Estimates from a network trained on simulations for possibly hypothetical materials (not simulated directly).

We ran ML-r2SCAN+rVV10 with HSE06 band edges on the perovskite KTaO₃(110)/rhombohedral ZnSnF₆(01-12) heterojunction and found that its valence band discontinuity ΔE_v (positive if higher in KTaO₃) is 2.68 eV. We ran ML-r²SCAN on a trigonal BInAl₂O₆(10-10) slab (P-3m1, no. 164) and found that its E_surf is 1.37 J m-2.